ML-r²SCAN with HSE06 band edges predicts that Li_Mg in alpha-MgSO4 (remark: further charges may be stable) has an ε(−1/0) − E_v of 1.80 eV.
ML-r²SCAN with HSE06 band edges gives v_Hg in Hg2BaSe2 (Pnma) (remark: further charges may be stable) an ε(−1/0) − E_v of 0.27 eV.